Crystal	Symmetry	Case	Functional	Remark	Result
melt-quenched amorphous TaLaGeYOx (Ta:La:Ge:Y = 53:27:11:9)	-	-	ML-r²SCAN with HSE06's shift	a learned potential made the glass; this method failed a lab check	predicted Tauc-plot optical bandgap 5.00 eV
NaLi₅HgTe₄	P2₁/m, monoclinic	-	ML-r²SCAN, over all directions	-	m_e* 0.37 mₑ
InSi₂	Cmcm, orthorhombic	pair of Si_In and In_Si antisite defects, charge: 0	ML-r2SCAN	-	defect formation energy E_form of a closely spaced antisite pair 1.13 eV
cotunnite-type CaF₂	-	O dopant on a F site (OF)	ML-r²SCAN with HSE06 band edges	further charges may be stable	E(+1/0) - E_VBM 1.88 eV
RbEr2Cu3Si2S9	I4	(130) surface	ML-r²SCAN+D4	-	surface energy 0.55 J m-2
Ba₅Ca₂Ga₅F₄	C2/m, monoclinic	-	ML-r2SCAN	-	free-carrier plasma frequency 1.69 eV
BaAg₆Sn₂	P4/mmm, tetragonal	(001) face	ML-r²SCAN+rVV10	-	surface energy 0.88 J m-2
Sc₇Zn₂Sb₁₄PdPt₈	P6̄2m, hexagonal	-	ML-r²SCAN+rVV10	-	free-carrier plasma frequency 2.87 eV
WSi₂N₄ monolayer in contact with Rh (110)	-	-	ML-r²SCAN+rVV10 with HSE06 band edges	this method failed a lab check	n-type barrier height 0.72 eV
CuSnTiO₅	P2₁2₁2₁, orthorhombic	-	ML-r²SCAN and HSE06	-	high-frequency dielectric constant 4.52
Si₃Ge₂O	P4₁32, cubic	-	ML-r2SCAN	-	free-carrier plasma frequency 0.99 eV
Pb₂ZnNiO₆	R3, rhombohedral	-	ML-r²SCAN+U	-	incompressibility 147 GPa
HfRu/Cd₂SeTe (110) metal-semiconductor junction	-	-	ML-r2SCAN	-	interfacial energy 0.80 J m-2
Na₂SiOS₂	Cmc2₁, orthorhombic	-	ML-r2SCAN	without LO-TO splitting	top zone-centre optical mode 982 1/cm
melt-quenched amorphous InMgBTaOx (In:Mg:B:Ta = 46:25:16:13)	-	-	ML-r²SCAN+rVV10	a learned potential made the glass	E 105 GPa
Zr	P6₃/mmc, hexagonal	isolated Ru impurity	ML-r2SCAN	-	ΔH_sol (elemental solute reference) 0.43 eV
ZnH(OH)	P3m1	(11-20) surface	ML-r²SCAN+rVV10	-	surface energy 0.48 J m-2
La₈As₃Zn₄	C2/m, monoclinic	-	ML-r²SCAN+rVV10	-	free-carrier plasma frequency 1.76 eV
Pd₄AlGe₂Si	P2₁, monoclinic	(201̄) face	ML-r2SCAN	-	surface energy 1.12 J m-2
Sn₂Si₂O₇	C2/m, monoclinic	-	ML-r²SCAN, quasi-harmonic to first order	-	mean linear thermal expansion coefficient at 300 K from r2SCAN 3.5 ×10⁻⁶ K⁻¹
PdPtAg	P3̄m1, trigonal	neutral missing Pt atom (VPt), Pt-rich	ML-r2SCAN	-	formation enthalpy 1.09 eV
CaZn₄InGa₁₀Sn₃	Cm, monoclinic	-	ML-r2SCAN	-	intrinsic resistivity at 300 K 37.6 μΩ-cm
Ta₈H₁₂CdN₆O₄S₂	P2₁/c, monoclinic	-	ML-r²SCAN+rVV10	-	formation enthalpy -1.18 eV/atom
Mn₇W₂N₉	C2, monoclinic	-	ML-r2SCAN	-	incompressibility 135 GPa
ScTi₂N₃	P3̄m1, trigonal	-	ML-PBEsol	-	intrinsic resistivity at 300 K 19.5 μΩ-cm
Ti(0001) on TiSi2(111) (C54 structure)	-	-	ML-r²SCAN+rVV10	this method failed a lab check	work of separation W_sep 4.21 J m-2
PrNiSi2	Cmcm	-	ML-r2SCAN	-	free-carrier plasma frequency 4.46 eV
amorphous Ti42Nb35W17Si6 oxide	-	-	ML-r²SCAN with HSE06's shift	a learned potential made the glass; this method failed a lab check	predicted Tauc-plot optical bandgap 4.06 eV
Rh₂AuGe₂	Cmcm, orthorhombic	-	ML-r2SCAN	-	predicted energy gap 0.00 eV
CaP4O11	Cmce	(010) surface	ML-r2SCAN	-	ionization energy 8.93 eV
melt-quenched amorphous In–Ge–Te–Se (14 at.% In, 29 at.% Ge, 24 at.% Te and 33 at.% Se)	-	-	ML-r2SCAN	a learned potential made the glass	static dielectric constant 21.7
Zn(BH₄)₂	I4₁22, tetragonal	-	ML-r2SCAN	-	m_e* 0.68 mₑ